Surrogate-model predictions

ML-predicted HSE06 run on 4H-SiC, Al_Si-Bi_C complex finished: reaction energy gain for Al_Si(-1) + Bi_C(+2) → Al_Si–Bi_C(+1) = 1.49 eV